{"compound": "hexagonal LiPb3SiSe4Br3", "space_group": "P63, No. 173", "system": "As_{Se}", "method": "an ML model of the study of a defect (r²SCAN, against HSE06's band edges, with one trapped carrier's self-interaction removed)", "remark": "further charges may be stable", "defect's formation energy in mid-gap, under the growth that favours it [eV]": 0.7}
{"compound": "rhombohedral InAlN2", "space_group": "R3m, No. 160", "system": "V_{Al}, in the growth that favours it most", "method": "ML-r²SCAN+rVV10 with HSE06 band edges", "remark": "further charges may be stable", "formation energy with Fermi level in mid gap [eV]": 5.8}
{"compound": "tetragonal K2MgSbI", "space_group": "P4/nmm, No. 129", "system": "Li_{i}", "method": "an ML model of the study of a defect (r²SCAN, against HSE06's band edges)", "remark": "further charges may be stable", "defect's formation energy in mid-gap, under the growth that favours it [eV]": 0.3}
{"compound": "orthorhombic RbCuPuS3", "space_group": "Cmcm, No. 63", "system": "N_{S}, in the growth that favours it most", "method": "ML-r²SCAN+rVV10 with HSE06 band edges", "remark": "further charges may be stable", "formation energy with Fermi level in mid gap [eV]": 2.4}